Surrogate-model predictions

I41/amd Sn(110) on P-3m1 CaMg2N2(0001) was studied in estimated r²SCAN+rVV10 (remark: this method failed a lab check: work of separation), where its work of separation per unit area equals 0.85 J m-2.
Within estimated r²SCAN+rVV10, Pnma SrRuO3 (010) on Pnma Sb2S3 (101) (remark: this method failed a lab check: work of separation) is found to have a work of separation per unit area of 1.33 J m-2.
I-42m V3S (110) on Pm-3m Ti3AlN (100) was studied in estimated r²SCAN+rVV10, where its work of separation per unit area equals 3 J m-2.
C2/m Sc2Si2O7 (010) on P42/mnm ZnF2 (110) was studied in estimated r²SCAN+rVV10, where its work of separation per unit area equals 0.96 J m-2.
Within estimated r²SCAN+rVV10, Sn(100) on PtCoO2(11−20) (delafossite structure) (remark: this method has passed no lab check, and failed one on pairs that react) is found to have an interface separation energy of 1.96 J m-2.
Within estimated r²SCAN+rVV10, P4/mmm FePt (101) on P6/mmm YSi2 (10-10) is found to have a work of separation per unit area of 3.25 J m-2.
Within estimated r²SCAN+rVV10, Fm-3m ThN (111) on Pm-3m ScPt (111) is found to have a work of separation per unit area of 2.93 J m-2.
Within estimated r²SCAN+rVV10, the Sc-terminated ScB2 (11−21)–Mg (0001) interface (remark: this method has passed no lab check, and failed one on pairs that react) is found to have an interface separation energy of 1.42 J m-2.